Surrogate-model predictions for possibly hypothetical materials (not simulated directly):

* ordered Sc7Hf0.5Zr0.5 in Amm2: ML-r²SCAN compression modulus 60 GPa
* C14Ga9BrN4O2 in P2_1: ML-r2SCAN+rVV10 effective hole mass 1.4 m₀
* RbHUO4 in P21/c, (10-1) surface, from the bulk band edges: ML-r²SCAN IP 5.8 eV
* calcium copper telluride Ca4CuTe3 in Cmmm: ML-r2SCAN+rVV10 shear elastic modulus 22 GPa
* Pt5Ga3 on AlGaSb2(001): ML-r2SCAN with HSE06 band edges (remark: this method failed a lab check) electron Schottky barrier 0.5 eV
* nickel bismuth iridium sulfide NiBi4IrS12 in Pm, at 300 K: ML-r2SCAN+U lattice thermal conductivity without isotope scattering 1.1 W m-1 K-1
* Zn5P2Se2 in P-4m2, neutral Zn vacancy (V_{Zn}), Zn-rich: ML-r2SCAN+rVV10 energy of formation 1.0 eV
* BaHgSi2P4 in I-4: ML-r2SCANh static relative permittivity 17